Note: every value here is a machine-learned estimate of the named method's result; none was calculated or measured. Some random noise has been added.

What does ML-estimated HSE06 give for the binding energy (separated minus paired, all defects neutral) of the O interstitial and Ni substituting for Ti in adjacent positions in the SrTiO3 (I4/mcm) lattice? 0.0 eV.
The interstitial trapping energy (energy before capture minus energy after, neutral charge states throughout) obtained with ML-estimated HSE06 for the Zr interstitial held at a cluster of three S substituted next to a vacancy in Ge (Fd-3m) is 2.8 eV.
When the nearest-neighbour configuration of Mo at an interstitial site and C at an interstitial site in Si (remark: all defects neutral) is treated with ML-estimated HSE06, the pair binding energy is about 1.4 eV.
In the case of Ga at a site normally held by Ge at the interface that Ge(001) forms with YGe (remark: an idealized interface), the dopant segregation energy (best interface site relative to the semiconductor interior, negative if the interface is preferred) from ML-estimated r2SCAN is -0.8 eV.
For the bulk-to-interface transfer energy (dopant energy at the best interface site minus that in the semiconductor) for an extra Ni atom between lattice sites in the interfacial region of NbCrN/Si(001) (remark: an idealized interface), the ML-estimated r2SCAN value is about -2.05 eV.
The ML-estimated HSE06 value of the pair binding energy (neutral charge states, negative if unbound) for substitutional S on the O site and F substituting for O side by side in SnO2 is 0.02 eV.
The ML-estimated HSE06 value of the pair dissociation energy (energy needed to split the neutral pair into isolated neutral defects) for a vacancy left by a missing O atom as a nearest neighbour of Li occupying one In site in bixbyite In2O3 is 4.6 eV.
For the relaxed interfacial work of separation for Sn(100) on KCl(001) (rock salt structure) with 7.7 atoms of Zr per square nanometre trapped beneath the film (remark: this method failed a lab check: a work of adhesion's change between two substrates), the ML-estimated r2SCAN+rVV10 value is about 0.3 J/m².
